Learned estimates of DFT results for real and hypothetical materials (not simulated directly)

We ran ML-r2SCAN on Co3P [I-42m, #121] and found that its universal anisotropy index is 0.28.